A fitted model's guesses for known or invented materials (not calculations)

When ScF3(110) [Pm-3m] grown on La4O4Se3(100) [Amm2] is calculated with ML-r2SCAN+rVV10 (remark: this method failed a lab check), the work per unit area to separate the interface into two free surfaces is 1.04 J/m^2. When P212121 BeO2H2(101) on I4/mmm Ba4Sb2O(001), fit 2 is calculated with ML-r2SCAN+rVV10 (remark: this method failed a lab check), the work per unit area to separate the interface into two free surfaces is 0.65 J/m^2. We ran ML-r2SCAN+rVV10 on Fm-3m Pd(100) on Pnma La2Ge(001), fit 3 (remark: this method failed a lab check) and found that its work per unit area to separate the interface into two free surfaces is 4.01 J/m^2. We ran ML-r2SCAN+rVV10 on Cu2SnTe3(121) [Imm2] grown on ZrRu(110) [Pm-3m] (remark: this method failed a lab check) and found that its work per unit area to separate the interface into two free surfaces is 2.39 J/m^2. We ran ML-r2SCAN+rVV10 on Ru(0001) [P63/mmc] grown on Ir(100) [Fm-3m] (remark: this method failed a lab check) and found that its work per unit area to separate the interface into two free surfaces is 6.33 J/m^2. We ran ML-r2SCAN+rVV10 on ScB2(10-11) [P6/mmm] grown on TaN(100) [Fm-3m], lattice match 2 (remark: this method failed a lab check) and found that its work per unit area to separate the interface into two free surfaces is 2.71 J/m^2. When Na2HgO2(001) [I4/mmm] grown on Cu2SiS3(010) [Cc] is calculated with ML-r2SCAN+rVV10 (remark: this method failed a lab check), the work per unit area to separate the interface into two free surfaces is 0.34 J/m^2. When CuBr(100) [F-43m] grown on AlGaAs2(001) [P-4m2] [zincblende (100)], lattice match 2 is calculated with ML-r2SCAN+rVV10 (remark: this method failed a lab check), the work per unit area to separate the interface into two free surfaces is 1.00 J/m^2.